Rough figures, taken from calculations and perturbed at random.

Approximate HSE06 hybrid DFT pairing energy (W_{In}³⁺ + V_{In}³⁻ -> (W_{In}–V_{In})⁰, positive = bound) for a vacancy–tungsten defect pair (V_{In}–W_{In}) in cubic indium oxide: 4.40 eV.
The approximate HSE06 hybrid DFT migration energy barrier E_m parallel to the (0 0 1) plane for diffusion of interstitial indium in wurtzite aluminum nitride (q=+3) (remark: r2SCAN's barrier changed by +0.38 eV from the smaller supercell to the larger, so it may not be converged in the cell's size; In r2SCAN a form with the displaced host atom further from the guest, or the host further rearranged, lies up to 0.3 eV below the lowest compact form) is about 1.5 eV.
Evaluating the CBM of BiOCl relative to LaOCl for BiOCl on LaOCl with approximate r²SCAN+rVV10 with HSE06 band edges gives about -2.60 eV.
The approximate HSE06 hybrid DFT value of the pairing energy (neutral defects, positive = bound) for Ga on Si's site next to a vacancy of C in 4H-SiC (P63mc) is 2.83 eV.
